Surrogate-model predictions

When Pnma Ni2Ge(101) on Fm-3m ScS(100) is calculated with ML-estimated r2SCAN+rVV10, the work of interfacial separation is 1.89 J m⁻².

When LuNiSb(100) on top of Ca₄Al₆O₁₃(100) is calculated with ML-estimated r2SCAN+rVV10, the work of interfacial separation is 1.46 J m⁻².

When Gd₂BiO₂(001) on top of WS₂(0001) is calculated with ML-estimated r2SCAN+rVV10 (remark: this method failed a lab check: work of separation), the work of interfacial separation is 1.86 J m⁻².

When RuAl(100) on top of LaZn₅(101̄0) is calculated with ML-estimated r2SCAN+rVV10, the work of interfacial separation is 4.33 J m⁻².

When LuMg(110) on top of Ta₂N(0001) is calculated with ML-estimated r2SCAN+rVV10, the work of interfacial separation is 3.84 J m⁻².

When Ru(0001) on top of PbF₂(110) is calculated with ML-estimated r2SCAN+rVV10 (remark: this method failed a lab check: work of separation), the work of interfacial separation is 0.79 J m⁻².

We ran ML-estimated r2SCAN+rVV10 on ScSi(010) on top of CaTiO₃(001) (remark: this method failed a lab check: work of separation) and found that its work of interfacial separation is 1.41 J m⁻².

We ran ML-estimated r2SCAN+rVV10 on Cs₂TeBr₆(111) on top of LaNbO₄(221̄) and found that its work of interfacial separation is 0.42 J m⁻².

We ran ML-estimated r2SCAN+rVV10 on Ti₂GaC(0001) on top of Sr₃SnO(100) and found that its work of interfacial separation is 2.14 J m⁻².

When I4/mcm TlInSe2(100) on C2/c PrNbO4(22-1) is calculated with ML-estimated r2SCAN+rVV10, the work of interfacial separation is 0.64 J m⁻².

We ran ML-estimated r2SCAN+rVV10 on Ca₄As₂O(101) on top of CaF₂(111) and found that its work of interfacial separation is 0.68 J m⁻².

When P-6m2 MoC(10-10) on Cmcm ZrGe2(010) is calculated with ML-estimated r2SCAN+rVV10, the work of interfacial separation is 3.75 J m⁻².